Machine-learning estimates, not calculations

- SrHg(110) grown on Nd<sub>2</sub>O<sub>2</sub>S(0001): estimated r²SCAN+rVV10 (remark: this method failed a lab check: work of separation) work of separation 0.8 J/m2
- I4/mmm Hf3Te2(001) on Pnma NiSi(001): estimated r²SCAN+rVV10 work of separation 0.8 J/m2
- P4/mmm NbRu(111) on Fd-3m TiW(100) [bcc (100)]: estimated r²SCAN+rVV10 work of separation 5.4 J/m2
- LuPd(100) grown on HfS<sub>2</sub>(0001): estimated r²SCAN+rVV10 (remark: this method failed a lab check: work of separation) work of separation 2.1 J/m2